Surrogate-model predictions

surrogate r²SCAN+rVV10 predicts that a film of RuAl(100) on La2BiO2(101) has a work of separation of 2.59 J/m². surrogate r²SCAN+rVV10 predicts that a film of Hf5Te4(110) on NbTe2(10-1) has a work of separation of 0.81 J/m². surrogate r²SCAN+rVV10 predicts that a film of fcc Co(111) on cubic CuI(110) (remark: this method failed a lab check: work of separation) has a work of separation of 1.22 J/m². surrogate r²SCAN+rVV10 gives a film of FeCo(110) on RuIn3(101) (remark: this method failed a lab check: work of separation) a work of separation of 2.63 J/m². surrogate r²SCAN+rVV10 predicts that a film of TiAl(110) on IrO2(110) has a work of separation of 4.63 J/m². surrogate r²SCAN+rVV10 gives a film of Nb3B2(100) on TbPO4(100) (remark: this method failed a lab check: work of separation) a work of separation of 1.84 J/m². surrogate r²SCAN+rVV10 gives Be(0001) on SiC(10−10) (4H structure) (remark: this method failed its lab check) a work of separation of 2.69 J/m². surrogate r²SCAN+rVV10 predicts that a film of NbSi2(10-11) on HfTe5(010) has a work of separation of 1.02 J/m².